Crystal; Space group; Method; Highest polar longitudinal frequency [cm-1]
Mg2InVN4; Pmn21, no. 31; ML-r2SCAN meta-GGA; 862
Sc3VO6; R-3, no. 148; ML-PBEsol+U; 718
K3AlO3; C2/m; ML-r2SCAN meta-GGA; 817
Na8SnAs4; Fd-3m, no. 227; ML-r²SCAN and r²SCAN+rVV10; 232
Tl4ThS4; C2/m, no. 12; ML-r2SCAN meta-GGA; 284
Bi2TeS2; R-3m; ML-r²SCAN and r²SCAN+rVV10; 245
Mg3Nd2O6; R3m, no. 160; ML-r2SCAN meta-GGA; 707
Sm(OH)2Br; Pnma, no. 62; ML-r2SCAN meta-GGA; 3768
ScIn2Ga3O9; Pna21, no. 33; ML-r2SCAN meta-GGA; 759
potassium hexafluoroprotactinate(V); R-3, no. 148; ML-r²SCAN+U and HSE06; 597
disodium ditungstate; C2, no. 5; ML-r2SCAN meta-GGA; 996
CsHoCoSe3; Cmcm, no. 63; ML-r²SCAN and r²SCAN+rVV10; 250
Tl2Hg2SeBr8; C2/m, no. 12; ML-r²SCAN and r²SCAN+rVV10; 243
Mg2Al3BO8; P-1, no. 2; ML-r2SCAN meta-GGA; 1081
BaMo(BO3)2; R-3; ML-r²SCAN+U and HSE06; 1370
SbAs3Se6; P21/m, no. 11; ML-r²SCAN+rVV10 and r²SCAN; 258
Ca2ZrTiO6; P21/c, no. 14; ML-r²SCAN+U and HSE06; 753
Cs7Er7Ag2SO14; C2/m, no. 12; ML-r²SCAN+rVV10 and r²SCAN; 613
ZnGa2Te4; I-4; ML-r²SCAN+rVV10 and r²SCAN; 226
Rb2NaZnSbO5; P-1, no. 2; ML-r2SCAN meta-GGA; 686
sodium hexafluoroscandate; R3, no. 146; ML-r2SCAN meta-GGA; 564
KNaO; P4/nmm; ML-r²SCAN+rVV10 and r²SCAN; 445
TlTmTe2; R-3m, no. 166; ML-r²SCAN+rVV10 and r²SCAN; 158
TmSbS4; P-1, no. 2; ML-r²SCAN+rVV10 and r²SCAN; 388
MgTa4O12; C2/c, no. 15; ML-r²SCAN+U and HSE06; 1019
Hg2CrO4; C2/c, no. 15; ML-r²SCAN+rVV10 and r²SCAN; 914
GeSeS; P3m1, no. 156; ML-r²SCAN and r²SCAN+rVV10; 369
La4Ti3O12; P21/c; ML-r2SCAN meta-GGA; 805
Ba4ZrO6; R-3c, no. 167; ML-r2SCAN meta-GGA; 544
Ni4As2O9; P-3c1, no. 165; ML-r²SCAN+U and HSE06; 754
BaAgAs; P63/mmc, no. 194; ML-r²SCAN+rVV10 and r²SCAN; 180
Y4Se4ClF3; P-6m2; ML-r2SCAN meta-GGA; 411